{"formula": "RaGeO3", "sg": "P212121", "xc": "ML-r²SCAN0", "predicted band gap [eV]": 6.3}
{"formula": "amorphous Si0.55Mg0.45O1.31N0.16", "xc": "ML-r2SCAN meta-GGA", "remark": "a learned potential made the glass", "static dielectric constant": 7.3}